Machine-learning estimates, not calculations

ML-predicted r2SCAN run on AlAs, interstitial Sb diffusion, neutral finished: migration barrier = 0.96 eV
surrogate r2SCAN run on WS2 (space group P63/mmc), Br migration by the interstitial mechanism, bulk 2H, charge -1 finished: migration barrier = 1.07 eV